Estimated by a model fitted to DFT

compound  functional  remark  result
cubic CdF$_2$(111) covered by L12 TmIn$_3$(111)  estimated r²SCAN+rVV10  this method failed a lab check: work of separation  work per unit area to separate the interface into two free surfaces 1.18 J/m²
monoclinic TaAs$_2$(20-1) covered by hexagonal CuS(0001)  estimated r²SCAN+rVV10  -  work per unit area to separate the interface into two free surfaces 1.13 J/m²
body-centered cubic K(100) covered by hexagonal Ta$_2$GaC(0001)  estimated r²SCAN+rVV10  -  work per unit area to separate the interface into two free surfaces 1.15 J/m²
orthorhombic ZrGe$_2$(010) covered by orthorhombic CaAg(001)  estimated r²SCAN+rVV10  -  work per unit area to separate the interface into two free surfaces 2.27 J/m²
I4/mmm MoSi2(101) on Fm-3m PaN(111)  estimated r²SCAN+rVV10  -  work per unit area to separate the interface into two free surfaces 3.92 J/m²
rhombohedral Sb$_2$Te$_3$(0001) covered by rhombohedral KPrS$_2$(0001)  estimated r²SCAN+rVV10  -  work per unit area to separate the interface into two free surfaces 0.31 J/m²
tetragonal YPO$_4$(100) covered by tetragonal LuVO$_4$(100)  estimated r²SCAN+rVV10  -  work per unit area to separate the interface into two free surfaces 1.78 J/m²
Al(111)/Al-terminated Ta$_2$AlC(0001) (211 MAX type) interface  estimated r²SCAN+rVV10  this method has passed no lab check, and failed one on pairs that react  reversible work per unit area to separate the interface into two free surfaces 2.37 J/m²
orthorhombic Bi$_2$GeO$_5$(100) covered by tetragonal W$_2$B(001)  estimated r²SCAN+rVV10  this method failed a lab check: work of separation  work per unit area to separate the interface into two free surfaces 3.73 J/m²
full-Heusler Co$_2$MnAl(111) covered by face-centered cubic Ag(111)  estimated r²SCAN+rVV10  -  work per unit area to separate the interface into two free surfaces 2.81 J/m²
cubic CuI(100) covered by cubic BaMoO$_3$(100)  estimated r²SCAN+rVV10  this method failed a lab check: work of separation  work per unit area to separate the interface into two free surfaces 0.78 J/m²
hexagonal Cr$_2$AlC(0001) covered by tetragonal Sn(100)  estimated r²SCAN+rVV10  -  work per unit area to separate the interface into two free surfaces 3.15 J/m²